Machine-learning estimates, not calculations

Formula  Space group  System  Method  Remark  Result
α-Al2O3  -  interstitial Fe atom in the first coordination shell of Ti at a site normally held by Al  estimated HSE06  shallow levels aren't counted  energy of the +1/0 transition above the valence band top 4.84 eV
rutile SnO2  -  Zr on the Sn site beside a Ba atom occupying a Sn site  ML-HSE06  shallow levels aren't counted  +1/0 level, VBM-referenced 0.53 eV
β-Si3N4  -  single C interstitial directly beside one P atom in place of a host Si atom  ML-estimated HSE06  shallow levels aren't counted  +2/+1 charge-state transition energy above the VBM 1.09 eV
2H-MoS2  -  potassium on the molybdenum site next to phosphorus at a sulfur site  ML-predicted HSE06  shallow levels aren't counted  transition level for -1/-2 relative to the VBM 0.83 eV
polar orthorhombic HfO2  -  interstitial Co paired with one Te atom in place of a host O atom at nearest-neighbour distance  ML-predicted HSE06  shallow levels aren't counted  transition level above valence band (+1/0) 4.35 eV
3C-SiC  -  substitutional gold on the carbon sublattice next to a V_C vacancy  ML-predicted HSE06  shallow levels aren't counted  location of ε(0/-1) above the valence band edge 1.59 eV
rutile GeO2  -  La replacing a Ge atom paired with Ti replacing a Ge atom  estimated HSE06  shallow levels aren't counted  ε(0/-1) above the valence band maximum 0.92 eV
α-Ge  -  extra, interstitial manganese atom beside a hydrogen atom at an interstitial site  ML-HSE06  shallow levels aren't counted  energy of the +1/0 transition above the valence band top 0.28 eV
fluorite CaF2  -  Sc on Ca's site next to a vacancy of F  ML-HSE06  shallow levels aren't counted  -1/-2 level relative to the VBM 9.44 eV
wurtzite AlN  -  As on Al's site next to interstitial N  ML-estimated HSE06  shallow levels aren't counted  transition level above valence band (+3/+2) 0.49 eV
zinc-blende GaSb  -  one In atom in place of a host Ga atom adjacent to the N_i defect  surrogate HSE06  shallow levels aren't counted  transition level above valence band (+1/-1) 0.18 eV
bixbyite In2O3  -  S at a site normally held by O paired with S on the O sublattice at nearest-neighbour distance  surrogate HSE06  shallow levels aren't counted  +2/0 charge-state transition energy above the VBM 1.95 eV
monoclinic ZrO2  P21/c  Ti on Zr's site next to interstitial vanadium (V, which isn't a vacancy)  ML-estimated HSE06  shallow levels aren't counted  transition level above valence band (0/-1) 4.29 eV
hexagonal La2O3  -  substitutional Al on the La site adjacent to the C-on-O substitution  ML-estimated HSE06  shallow levels aren't counted  transition level for +2/0 relative to the VBM 3.28 eV
rhombohedral LaAlO3  -  Nb on Al's site next to Sn on La's site  estimated HSE06  shallow levels aren't counted  transition level above valence band (+3/+1) 3.49 eV
HfSiO4  I41/amd  Zn occupying one Hf site and As occupying one Hf site on neighbouring sites  ML-HSE06  shallow levels aren't counted  (+1/0) level measured from the valence band maximum 0.73 eV